# Machine-learning estimates for materials that may not exist

* VRuAs (vanadium ruthenium arsenide) (F4̄3m, cubic), sulfur-for-arsenic substitution (S_As), in the growth regime where the defect forms most readily: ML-r²SCAN with HSE06 band edges (remark: further charges may be stable) formation energy (charge 0, Fermi level at VBM) 2.17 eV
* Ho₃Zn₉CuIr₃ intermetallic (I4/mcm, tetragonal): ML-r²SCAN real part of the dielectric function at 633 nm -5.9